According to ML-r²SCAN+rVV10 with HSE06 band edges, a Ru(0001) contact to SrN6(001) (remark: this method failed a lab check) has an n-type barrier height of 2.18 eV.
According to an ML model of a dielectric-dependent hybrid+SOC, the YLuO3–Ba0.5Sr0.5Hf0.25Ti0.75O3 heterointerface (substrate: KNbO3(001)) (remark: this method failed a lab check) has an Ev(YLuO3) - Ev(Ba0.5Sr0.5Hf0.25Ti0.75O3) of 0.28 eV.
At the ML-r2SCAN meta-GGA level, Ti3Ni8In (space group P3m1, trigonal) shows a predicted bandgap of 0.00 eV.
According to ML-r2SCAN meta-GGA, a-Ag43Ge27Se16W14 (remark: a learned potential made the glass) has a static dielectric constant ε0 of 21.5.
At the ML-HSE06+SOC level, the InxAl1−xAs (x = 0.3125)–InxGa1−xAs (x = 0.5) heterointerface (substrate: InP(001)) (remark: this method failed a lab check) shows an Ev(In0.3125Al0.6875As) - Ev(In0.5Ga0.5As) of -0.30 eV.
According to ML-r²SCAN+rVV10, the (10-14) KInS2 surface (space group R-3m, rhombohedral) has an ionisation energy of 5.17 eV.
According to ML-r²SCAN+rVV10 with HSE06 band edges, AgMg(110) in contact with X1 oxyorthosilicate-structured La2SiO5(−101) has an n-type barrier height of 2.01 eV.
At the ML model of a learned potential level, a-Ge9Sb11Se13Te67 shows a mass density of 5.54 g/cm3.
According to ML-r²SCAN+rVV10 with HSE06 band edges, Li on Cd's site in Cd4TeSe3 (space group R3m) (in the growth that favours it most) (remark: further charges may be stable) has a formation energy with the Fermi level at midgap of 0.24 eV.
According to ML-r²SCAN on a learned potential's paths, migration of the Au interstitial in Mg3GaNi2RuAu (space group Pmm2, orthorhombic) (path: the easiest) has a migration energy barrier of 0.44 eV.
At the ML-r2SCAN meta-GGA level, the (2 1 0) YIn31Sb16P16 surface (space group C2, monoclinic) shows a surface energy σ of 0.57 J m-2.
According to ML-r2SCAN meta-GGA, Al4Sb2Te2Se (space group Cmc2_1, orthorhombic) has a modulus of elasticity in shear of 21.1 GPa.
At the ML-r²SCAN+rVV10 with HSE06 band edges level, Rb2S3(100)/tetragonal ZrO2(100) shows an Ev(Rb2S3) - Ev(ZrO2) of 2.53 eV.
At the ML-r2SCAN meta-GGA level, Sc3PtTe2 (space group P-3m1) shows an E_f of -1.24 eV/atom.
At the ML-r2SCAN meta-GGA level, FePd3Al6 (space group P3m1, trigonal) shows a modulus of elasticity in shear of 65 GPa.
According to ML-HSE06+SOC, the InxAl1−xSb (x = 0.375)–Al0.125Ga0.875As0.5625Sb0.4375 heterointerface (substrate: In0.875Al0.125Sb(001)) (remark: this method failed a lab check) has an Ev(In0.375Al0.625Sb) - Ev(Al0.125Ga0.875As0.5625Sb0.4375) of -0.34 eV.
At the ML-r²SCAN+rVV10 level, a-Ca0.63Ti0.2Y0.17O1.285 (remark: a learned potential made the glass) shows a formation energy per atom (E_form) of -3.33 eV/atom.
At the ML-r²SCAN+rVV10 level, DyBi2O4I (space group P4/mmm, tetragonal) shows a K0 of 80 GPa.
According to ML-r2SCAN meta-GGA, Al with Au in solid solution (850 K) has a free energy of grain boundary segregation of -0.43 eV.
At the ML-HSE06+SOC level, the In0.0625Al0.4375Ga0.5P–In0.0625Al0.1875Ga0.75As heterointerface (substrate: InP(001)) (remark: this method failed a lab check) shows an Ec(In0.0625Al0.1875Ga0.75As) - Ec(In0.0625Al0.4375Ga0.5P) of -0.08 eV.
At the ML-r2SCAN meta-GGA level, Li12HfSc4Ti7Se24 (space group C2/m, monoclinic) shows a free-carrier plasma frequency of 0.95 eV.
According to ML-PBEsol+U, BeCu2O3 (space group Cmmm, orthorhombic) (remark: without LO-TO splitting) has an ω_max(Γ) of 808 cm⁻¹.
According to ML-HSE06 hybrid DFT, BaCN2 (space group R-3c) has a static dielectric constant ε0 of 9.2.
At the ML-r2SCAN meta-GGA level, Mg3Cu6NiBIr4 (space group R-3m, rhombohedral) shows a modulus of elasticity in shear of 63 GPa.
According to ML-r²SCAN with HSE06's shift, a-AlHfOxNy (Al:Hf = 57:43, O:N = 77:23) (remark: a learned potential made the glass; this method failed a lab check) has a predicted Tauc gap of 4.29 eV.
According to ML-r²SCAN+U, Mg2Ti(O2)3 (space group R-3, rhombohedral) has a K0 of 135 GPa.
At the ML-r2SCAN meta-GGA level, TiZn2Co2Ag2Rh (space group P-3m1, trigonal) shows an E_f of -0.15 eV/atom.
At the ML-HSE06 hybrid DFT level, the Ti_i defect in Hf3TiS8 (space group R-3m, rhombohedral) (remark: further charges may be stable) shows a (1+/0) donor level above the valence band of 1.29 eV.
According to ML-r2SCAN meta-GGA, the (1 0 1) ZnHf3Pt4 surface (space group C2/m, monoclinic) has an E_vac − EF of 4.24 eV.
According to ML-r²SCAN with HSE06's shift, a-Si0.62Ba0.28P0.1O1.77 (remark: a learned potential made the glass; this method failed a lab check) has a predicted Tauc gap of 6.50 eV.
According to ML-HSE06 hybrid DFT, the Cr_Si defect in ZnSiN2 (space group Pna2_1, orthorhombic) (remark: further charges may be stable) has a (1+/0) donor level above the valence band of 1.12 eV.
According to ML-r²SCAN with hybrid band edges, amorphous Y2Zr2O7 on monolayer MoTe2 (remark: a learned potential made the glass; this method failed a lab check) has a CBO (Y2Zr2O7 relative to MoTe2) of 2.30 eV.